At the ML-r²SCAN+rVV10 level, In4Te5S4 (space group Ima2) shows a mean lattice thermal conductivity with one isotope of each element at 300 K by the Boltzmann equation in r2SCAN of 1.3 W/(m K).